Estimates for ideal, clean interfaces

Crystal  Theory  Remark  Result
rhombohedral RbSmSe2(10-14) with an antifluorite Rh2P(111) overlayer  surrogate r²SCAN+rVV10  this method failed a lab check: work of separation  work of separation (WoS) 0.97 J/m2
Ni(001) on TaN-ended Ta2N(−12−11) (ε-Fe2N structure)  surrogate r²SCAN+rVV10  this method has passed no lab check, and failed one on pairs that react  interfacial cleavage energy 4.78 J/m2
rock-salt TbTe(100) with an orthorhombic V2B3(010) overlayer  surrogate r²SCAN+rVV10  -  work of separation (WoS) 2.34 J/m2
WC-type MoP(10-10) with a monoclinic Co2Al9(001) overlayer  surrogate r²SCAN+rVV10  -  work of separation (WoS) 2.82 J/m2